crystal & space group & method & result \\
\hline
Ca3Au4Al4 & I-43m & ML-DFT (r2SCAN) & imaginary part of the interband dielectric function at 1.5 eV 22.6 \\
Tb2Ir3Mg5 & Ibam & ML-DFT (r2SCAN) & longitudinal speed of sound 3.95 km s⁻¹ \\